Surrogate-model predictions

- cubic TbZn(110) on a cubic NiAl(110) substrate: ML-estimated r2SCAN+rVV10 W_sep 2.6 J m-2
- Pa-3 RuTe2(110) on F-43m HfPdSn(110): ML-estimated r2SCAN+rVV10 W_sep 2.6 J m-2
- Al(001) on top of GaPO₄(011̄2): ML-estimated r2SCAN+rVV10 (remark: this method failed a lab check: a work of adhesion's change between two substrates) W_sep 1.2 J m-2
- R-3m LiPb(11-20) on Fm-3m K2PtCl6(110): ML-estimated r2SCAN+rVV10 (remark: this method failed a lab check: work of separation) W_sep 1 J m-2
- orthorhombic Zr₃AlN(010) on a trigonal CaZn₂P₂(0001) substrate: ML-estimated r2SCAN+rVV10 (remark: this method failed a lab check: work of separation) W_sep 2.6 J m-2
- cubic Au(100) on a hexagonal ZrTe(101̄1) substrate: ML-estimated r2SCAN+rVV10 W_sep 2.4 J m-2
- rhombohedral RbHoS₂(101̄4) on a cubic Ge(110) substrate: ML-estimated r2SCAN+rVV10 W_sep 0.6 J m-2
- tetragonal Mo₂B(001) on a cubic HoHg(100) substrate: ML-estimated r2SCAN+rVV10 W_sep 3.6 J m-2
- orthorhombic SrH₂(001) on an orthorhombic Sr₂In₂O₅(100) substrate: ML-estimated r2SCAN+rVV10 W_sep 2.1 J m-2
- rhombohedral CuCrO₂(11̄02) on an orthorhombic Sr₂Nb₂O₇(010) substrate: ML-estimated r2SCAN+rVV10 W_sep 1 J m-2
- Fm-3m AcH2(111) on Fm-3m PbSe(100): ML-estimated r2SCAN+rVV10 (remark: this method failed a lab check: work of separation) W_sep 1.2 J m-2
- Mg(0001) on top of W₂C(101): ML-estimated r2SCAN+rVV10 (remark: this method has passed no lab check, and failed one on pairs that react) W_sep 2.7 J m-2